Rough figures, taken from calculations and perturbed at random.

With approximate DFT (r2SCAN), the top of the highest hop in which the guest moves for vacancy-mediated vanadium diffusion on the Co sublattice in hcp cobalt is 0.32 eV.
For reference, the approximate r²SCAN+rVV10 work of separation for P4/nmm LiOH(001) on Fd-3m Ge(100) is about 0.1 J/m².
In the approximate DFT (r2SCAN) description of S replacing Ge or Si at the interface between Si<sub>0.5</sub>Ge<sub>0.5</sub> and the Si(001) substrate (sheet concentration of 1.69×10¹⁴ atoms/cm²) (remark: the alloy is an ordered stand-in), the segregation energy (from the interior of Si0.5Ge0.5) is about -0.1 eV.
System: the GaAs/Ge(110) heterojunction with Si replacing an interfacial Ge atom (sheet concentration of 0.73×10¹⁴ atoms/cm²); functional: approximate DFT (r2SCAN); segregation energy (from the interior of Ge): -0.07 eV.
Next is a Hg<sub>0.375</sub>Zn<sub>0.625</sub>S<sub>0.9375</sub>Se<sub>0.0625</sub>/ZnS<sub>0.4375</sub>Te<sub>0.5625</sub> heterostructure, (001) orientation, at the in-plane lattice constant of GaAs, where approximate HSE06 with spin–orbit coupling puts the electron barrier from the first layer into the second at 1.4 eV.
Property: segregation energy per defect; system: a Σ3 twist (110) grain boundary in Mo with N in hole 2; approximate r²SCAN (Ansatz, on a learned potential's structure, mesh ang: 32) value: -1.7 eV.
The approximate DFT (r2SCAN) functional places the energy relative to the main interface site (in place of Ge, in the second atomic layer of Ge) for the GaAs/Ge(110) heterojunction with Pb replacing an interfacial Ge atom (sheet concentration of 1.46×10¹⁴ atoms/cm²) at about 0.1 eV.
The predicted segregation energy (from the interior of GaAs) for Sc in place of Ga or In at the interface of In0.5Ga0.5P on GaAs(001) (1.56×10¹⁴ per cm²), using approximate hybrid DFT (HSE06), is about -0.33 eV.
Next is P incorporated on the As sublattice at the Al<sub>0.25</sub>Ga<sub>0.75</sub>As-on-GaAs(001) interface (sheet concentration of 1.56×10¹⁴ atoms/cm²), where approximate hybrid DFT (HSE06) puts the segregation energy (from the interior of Al0.25Ga0.75As) at about 0.00 eV.
